# Properties predicted by machine learning for possibly hypothetical materials (not first-principles results)

Within ML-r²SCAN+rVV10, B<sub>0.765</sub>N<sub>0.235</sub>:H glass (32 at.% H, 2.078 g/cc) (remark: a learned potential made the glass) is found to have a formation energy of -0.2 eV per atom.
P42/mnm TiO2(110) on I4/mmm Rb2CaH4(001) was studied in ML-r²SCAN+rVV10 with HSE06 band edges, where its VBO (TiO<sub>2</sub> relative to Rb<sub>2</sub>CaH<sub>4</sub>) equals -2.0 eV.
Within ML-r²SCAN, Ta2W3Si10 (Cccm) is found to have a formation energy per atom of -0.3 eV per atom.
Mn2FeC (P21/c) was studied in ML-r²SCAN, where its mean linear CTE at 300 K equals 11 10⁻⁶/K.
Within ML-r²SCAN, an isolated In solute atom in Mn (P4<sub>1</sub>32) is found to have a heat of solution with respect to the pure elemental solute of 0.1 eV.
Within ML-r²SCAN, Ag<sub>2</sub>S<sub>4</sub>SiSn (Pmn2<sub>1</sub>) is found to have a hole effective mass of 0.9 mₑ.
Within ML-r²SCAN, CsZnTh2SbTe4 (I4/mcm) is found to have a bulk modulus B of 33 GPa.
AuMo (P4/nmm) was studied in ML-r²SCAN, where its bulk resistivity at room temperature equals 14 micro-ohm cm.
ErHg2Mg (Fm-3m) was studied in ML-r²SCAN, where its bulk resistivity at room temperature equals 12 micro-ohm cm.
Within ML-HSE06, FHg<sub>2</sub>Tl (Pmmn) is found to have an estimated band gap of 0.0 eV.
Within ML-r²SCAN, Cu<sub>3</sub>LaSi(011) surface (Cmcm) is found to have a surface formation energy of 1.2 J/m2.
Sc5Si3N (P63/mcm) was studied in ML-r²SCAN, where its bulk resistivity at room temperature equals 109 micro-ohm cm.